amorphous Zn0.38Ga0.37Si0.25O1.44 was studied in ML-r²SCAN+rVV10 (remark: a learned potential made the glass), where its elastic modulus (E) equals 87 GPa.